Surrogate-model predictions

## monoclinic HfTe₃(001)/mullite-type Bi₂Al₄O₉(100)
ML-r2SCAN+rVV10 results
remark: this method failed a lab check: work of separation
interfacial work of separation: 0.25 J m-2

## Ag(001) on ZrSi(111) (FeB structure)
ML-r2SCAN+rVV10 results
remark: this method has passed no lab check, and failed one on pairs that react
interfacial work of separation: 2.17 J m-2

## cubic CsPbBr₃(100)/orthorhombic LaYO₃(100)
ML-r2SCAN+rVV10 results
interfacial work of separation: 0.93 J m-2

## fcc Cu(111)/orthorhombic Hf₃AlN(001)
ML-r2SCAN+rVV10 results
interfacial work of separation: 3.36 J m-2

## hexagonal CrSb(101̄0)/tetragonal V₃B₂(100)
ML-r2SCAN+rVV10 results
interfacial work of separation: 3.71 J m-2

## monoclinic CuAl(101̄)/cubic YPt₃(100)
ML-r2SCAN+rVV10 results
interfacial work of separation: 4.61 J m-2

## I-42m V3S(110) on P63/mmc VP(10-10)
ML-r2SCAN+rVV10 results
interfacial work of separation: 2.94 J m-2

## Pm-3m TmAu(110) on P21/m ZrTe3(10-1)
ML-r2SCAN+rVV10 results
interfacial work of separation: 1.7 J m-2

## hexagonal NbAu₂(112̄0)/tetragonal SrMoO₄(001)
ML-r2SCAN+rVV10 results
remark: this method failed a lab check: work of separation
interfacial work of separation: 1.08 J m-2

## Fm-3m Co2MnGa(100) on Pm-3m SrMg(100)
ML-r2SCAN+rVV10 results
interfacial work of separation: 3.02 J m-2

## trigonal Er₂O₂Se(0001)/orthorhombic Si₂N₂O(010)
ML-r2SCAN+rVV10 results
interfacial work of separation: 2.26 J m-2

## trigonal MgBe₂N₂(0001)/grossite CaAl₄O₇(111̄)
ML-r2SCAN+rVV10 results
interfacial work of separation: 1.24 J m-2

## cubic SrTe(100)/monoclinic Y₂GeO₅(101̄)
ML-r2SCAN+rVV10 results
interfacial work of separation: 1.07 J m-2

## tetragonal NbP(001)/hexagonal AuSn(101̄0)
ML-r2SCAN+rVV10 results
interfacial work of separation: 2.88 J m-2

## MgCu2-type HfMo₂(111)/Cu3Au-type VIr₃(100)
ML-r2SCAN+rVV10 results
interfacial work of separation: 6.24 J m-2

## tetragonal MnAl(001)/tetragonal Hf₂Ge(211)
ML-r2SCAN+rVV10 results
interfacial work of separation: 3.57 J m-2